Surrogate-model predictions

| Crystal | Space group | System | Functional | Remark | Result |
|---|---|---|---|---|---|
| cubic BAs | - | N_As-Na_B complex | ML-estimated HSE06 | - | neutral-state association energy 1.79 eV |
| zinc-blende SiGe | F-43m | Ga on Ge's site next to interstitial O, an ordered alloy | ML-estimated HSE06 | - | energy lowering upon pairing, Ga_Ge(-1) + O_i(0) → Ga_Ge–O_i(-1) 0.12 eV |
| monoclinic HfO2 | P21/c | Mo substituting for Hf as a nearest neighbour of a single Sc atom replacing Hf | surrogate HSE06 | - | reaction energy gain for Mo_Hf(+1) + Sc_Hf(-1) → Mo_Hf–Sc_Hf(0) 0.29 eV |
| 4H-SiC | - | complex of vanadium at the Si position and Sb at the Si position | ML-hybrid DFT (HSE06) | shallow levels aren't counted | transition level above valence band (+2/+1) 0.63 eV |